Estimates, from a fitted model

For each compound: ML-estimated C_12 [gigapascals]; ML-estimated total thermal conductivity [W m⁻¹ K⁻¹]; ML-estimated coefficient of thermal expansion [10⁻⁶/K]
BeCd3Sb2Te7, 20.0, 0.60, 14
V0.98Al0.02, 121, 32, 8
F6PdTl2, 25.7, 1.1, 23
Ni0.97Mn0.03O, 129, 21, 11
Mn2.6Pt0.4Sn, 62, 6.3, 17
B12Ti, 126, 48, 6.5
SrNi5, 80, 36, 13
LiCdAgF4, 51, 1.3, 22
LuPt2, 142, 11, 10
W0.7Re0.3, 233, 33, 5.7
Fe0.01Nb0.99, 133, 42, 7.5
ordered K0.5Cs0.5Cl, 7.9, 1.4, 40
NaCaF3, 28.8, 3.7, 25
Mo0.99W0.01, 164, 160, 5.1
AgTe4, 27.7, 6.5, 20
V0.5Ni0.52O2, 84, 5.0, 9
Cd2Ge, 38.1, 12, 18
MnSi2, 71, 10, 11
Mg0.18Nb0.82PbO3, 71, 1.2, 7.4
Ag0.96Zn0.04, 88, 280, 20
AgMnF3, 64, 1.7, 16
BaSr4Au2O8, 67, 1.9, 13
Hf2Mn2Co3Ge3, 109, 3.9, 11
MnGaCu2, 102, 47, 18